divanadium carbide/zinc sulfide (110) | ML-DFT (r2SCAN) | interfacial energy: 1.36 J/m2
hafnium trialuminide/F-terminated diamond(111) | ML-DFT (r2SCAN) | interfacial energy: -3.96 J/m2
nickel monoaluminide/gallium antimonide (110) | ML-DFT (r2SCAN) | interfacial energy: 1.19 J/m2
PtGe2 on β-Ga2O3(001) | ML-DFT (r2SCAN) | interfacial energy: 1.33 J/m2
ScPd/zinc telluride (110) | ML-DFT (r2SCAN) | interfacial energy: 0.02 J/m2
ruthenium/diamond(110) | ML-DFT (r2SCAN) | interfacial energy: 4.33 J/m2
copper(II) sulfide/gallium nitride (10-10) | ML-DFT (r2SCAN) | interfacial energy: 1.54 J/m2
YIn/silicon(111), with Ga segregation | ML-DFT (r2SCAN) | interfacial energy: 0.02 J/m2
VNi2/c-BN(110) | ML-DFT (r2SCAN) | interfacial energy: 3.73 J/m2
Yb3Si5 on H-terminated diamond(111) | ML-DFT (r2SCAN) | interfacial energy: 0.33 J/m2
hafnium carbide/In2AsP(001) | ML-DFT (r2SCAN) | interfacial energy: 0.69 J/m2
TaCr2/gallium arsenide (100) | ML-DFT (r2SCAN) | interfacial energy: 1.08 J/m2
Fe2P on BP(001) | ML-DFT (r2SCAN) | interfacial energy: 2.26 J/m2
ScGa2 on AlGaSb2(001) | ML-DFT (r2SCAN) | interfacial energy: 0.57 J/m2
YGa2 on CdS(0001) | ML-DFT (r2SCAN) | interfacial energy: -0.98 J/m2
Hf3Si2 on AlN(000-1) | ML-DFT (r2SCAN) | interfacial energy: 2.23 J/m2
YPd3/boron phosphide (110) | ML-DFT (r2SCAN) | interfacial energy: 1.26 J/m2
TiAl2/InGaAs2(110) | ML-DFT (r2SCAN) | interfacial energy: 0.94 J/m2
TiN on BAs(001) | ML-DFT (r2SCAN) | interfacial energy: 1.67 J/m2
Ti3Ir/SiGe(100) | ML-DFT (r2SCAN) | interfacial energy: 0.13 J/m2
RhPb/AlGaN2(0001) | ML-DFT (r2SCAN) | interfacial energy: 1.58 J/m2
Ti5Sn3/β-Ga2O3(100) | ML-DFT (r2SCAN) | interfacial energy: -2.45 J/m2
PdGa5/gallium nitride (10-10) | ML-DFT (r2SCAN) | interfacial energy: 0.97 J/m2
dicobalt silicide/InAlP2(001) | ML-DFT (r2SCAN) | interfacial energy: 1.30 J/m2
IrSn2/SiGe(100) | ML-DFT (r2SCAN) | interfacial energy: 0.74 J/m2
Nb4N5/beryllium telluride (001) | ML-DFT (r2SCAN) | interfacial energy: 0.98 J/m2
Ir2Si/InGaP2(001) | ML-DFT (r2SCAN) | interfacial energy: 0.73 J/m2
ditantalum silicide/AlGaSb2(001) | ML-DFT (r2SCAN) | interfacial energy: 1.40 J/m2
V2Ga5/O-terminated diamond(111) | ML-DFT (r2SCAN) | interfacial energy: -4.16 J/m2
TaPd3 on ZnO(0001) | ML-DFT (r2SCAN) | interfacial energy: 0.66 J/m2
HfZn2 on α-Ga2O3(0001) | ML-DFT (r2SCAN) | interfacial energy: -2.95 J/m2
MoN on AlN(0001) | ML-DFT (r2SCAN) | interfacial energy: -2.24 J/m2